- MnCu2GeO4 (I4/m, #87): ML-HSE estimated band gap 2.07 eV